Surrogate-model predictions

Task: estimate the ML-predicted r2SCAN+rVV10 result for the AgLaOS(001) (P4/nmm)/SrS2(001) (I4/mcm) interface.
Answer: work of interfacial separation 1.12 J m-2

Q: What does ML-predicted r2SCAN+rVV10 give for the V2AlC(0001) (P63/mmc)/Sr2Nb5O9(001) (P4/mmm) interface?
A: The work of interfacial separation is 2.29 J m-2.

Q: What does ML-predicted r2SCAN+rVV10 give for the Ru2B3(10-11) (P63/mmc)/Pd7Se4(010) (P21212) interface?
A: The work of interfacial separation is 2.95 J m-2.

Task: estimate the ML-predicted r2SCAN+rVV10 result for the Sn2S3(001) (Pnma)/MgTe(10-10) (P63mc) interface.
Answer: work of interfacial separation 0.27 J m-2